Surrogate-model predictions

hexagonal MoC(10-10) grown on cubic Rh₂P(111) by surrogate r2SCAN+rVV10 → work per unit area to separate the interface into two free surfaces 3.91 J m-2
tetragonal HfH₂(112) grown on hexagonal Pt₂Si₃(0001) by surrogate r2SCAN+rVV10 → work per unit area to separate the interface into two free surfaces 2.56 J m-2
I4/mcm Ta2Si(211) on Imma BaAg2(011) by surrogate r2SCAN+rVV10 → work per unit area to separate the interface into two free surfaces 1.74 J m-2
monoclinic PbTi₃O₇(001) grown on cubic PbSe(111) by surrogate r2SCAN+rVV10 → work per unit area to separate the interface into two free surfaces 0.48 J m-2
orthorhombic Y₃Ge₅(011) grown on cubic HfIr₃(100) by surrogate r2SCAN+rVV10 → work per unit area to separate the interface into two free surfaces 4.68 J m-2
orthorhombic NiSb₂(010) grown on orthorhombic Ru₅Si₃(010) by surrogate r2SCAN+rVV10 → work per unit area to separate the interface into two free surfaces 3.04 J m-2
cubic ThTe(110) grown on cubic TmIn₃(100) by surrogate r2SCAN+rVV10 → work per unit area to separate the interface into two free surfaces 1.63 J m-2
orthorhombic PtSi(100) grown on rhombohedral CaSnO₃(01-12) by surrogate r2SCAN+rVV10 (remark: this method failed a lab check: work of separation) → work per unit area to separate the interface into two free surfaces 1.7 J m-2
cubic Pt(100) grown on orthorhombic Na₂S₅(110) by surrogate r2SCAN+rVV10 (remark: this method failed a lab check: work of separation) → work per unit area to separate the interface into two free surfaces 1.79 J m-2
hexagonal Zn(10-10) grown on tetragonal Ta₄N₅(100) by surrogate r2SCAN+rVV10 → work per unit area to separate the interface into two free surfaces 1.78 J m-2
cubic Nb₃Au(100) grown on hexagonal MoP(10-11) by surrogate r2SCAN+rVV10 → work per unit area to separate the interface into two free surfaces 3.81 J m-2
hexagonal CaIn₂P₂(0001) grown on orthorhombic SrY₂O₄(001) by surrogate r2SCAN+rVV10 → work per unit area to separate the interface into two free surfaces 1.2 J m-2